Approximate values: calculated results with some random noise added.

[approximate r2SCAN (VASP, relaxed)] The shift of the electron barrier for As in a void of the film (site 1, with 2 Ti, 3 Ge and 1 Si as neighbours) at a contact of amorphous Ti0.50(Si,Ge)0.50 on Si0.5Ge0.5, sample 21 is about 0.19 eV.
Approximate r2SCAN (VASP, relaxed) shift of the electron barrier for the amorphous Ti₀.₅₀(Si,Ge)0.50 contact to Si₀.₅Ge₀.₅ with Se substituted for Ge at film site 16 (neighbours: 8 Ti, wide sample 2): 0.12 eV.
The approximate r2SCAN (VASP, relaxed, spin orbit: False) shift of the electron barrier for indium replacing silicon at site 1 (surrounded by 3 Ge and 1 Si) in atomic layer 3 of sample 4 of an amorphous Ti₀.₅₀(Si,Ge)0.50 contact on Si₀.₅Ge₀.₅ is 0.36 eV.
Property: shift of the electron barrier; system: Se for Si in plane 1 (site 3, with 6 Ti and 2 Si as neighbours) at a contact of amorphous Ti0.50Si0.50 on Si, sample 11; approximate HSE06 (Ansatz, unrelaxed) value: about -0.1 eV.
The approximate r2SCAN (Ansatz, on VASP's structure) number for the shift of the electron barrier of Se for Si in plane 2 (site 3, with 3 Ti and 3 Si as neighbours) at a contact of amorphous Ti0.50Si0.50 on Si, sample 11 is 0.05 eV.
Next is B for Si in plane 3 (site 1, with 4 Si as neighbours) at a contact of amorphous Hf0.50Si0.50 on Si, sample 3, where approximate r2SCAN (VASP, relaxed, spin orbit: False) puts the shift of the electron barrier at 0.31 eV.
When P for Si in plane 3 (site 4, with 4 Si as neighbours) at a contact of amorphous Co0.50Si0.50 on Si, sample 2 is treated with approximate HSE06+SOC, the shift of the electron barrier is -0.72 eV.
According to approximate r2SCAN (VASP, unrelaxed, k points: 2, spin orbit: False), the shift of the electron barrier for the arsenic dopant replacing silicon at site 1 of atomic plane 1 (coordinated by 4 Si) at the interface between silicon and amorphous Pt₀.₅₀Si₀.₅₀, sample 1 equals -0.34 eV.
The table lists the approximate HSE06+SOC shift of the electron barrier for S for Si in plane 5 (site 3, with 1 Ge and 3 Si as neighbours) at a contact of amorphous Ti0.50(Si,Ge)0.50 on Si0.5Ge0.5, wide sample 3 as about -0.6 eV.
For the carbon dopant replacing germanium at site 5 of atomic plane 2 (coordinated by 3 Ge and 1 Si) at the interface between Si₀.₅Ge₀.₅ and amorphous Ti₀.₅₀(Si,Ge)0.50, wide sample 9, the shift of the electron barrier expected from approximate HSE06 (Ansatz, unrelaxed) is -0.08 eV.
For the phosphorus dopant replacing silicon at site 1 of atomic plane 3 (coordinated by 4 Si) at the interface between silicon and amorphous Zr₀.₅₀Si₀.₅₀, sample 3, the approximate r2SCAN (VASP, relaxed) shift of the electron barrier is about -0.4 eV.
We report the approximate r2SCAN (VASP, relaxed, spin orbit: False) shift of the electron barrier for antimony replacing silicon at site 1 (surrounded by 1 Ge and 3 Si) in atomic layer 4 of sample 2 of an amorphous Ti₀.₅₀(Si,Ge)0.50 contact on Si₀.₅Ge₀.₅ as about -0.41 eV.
Going by approximate r2SCAN (VASP, relaxed, k points: 4), the shift of the electron barrier for gallium replacing silicon at site 1 (surrounded by 3 Ge and 1 Si) in atomic layer 3 of sample 17 of an amorphous Ti₀.₅₀(Si,Ge)0.50 contact on Si₀.₅Ge₀.₅ should be 0.65 eV.
The short answer is that the approximate HSE06+SOC shift of the electron barrier for P for Si in plane 3 (site 1, with 4 Si as neighbours) at a contact of amorphous Ti0.33Si0.67 on Si, sample 4 is about -0.8 eV.
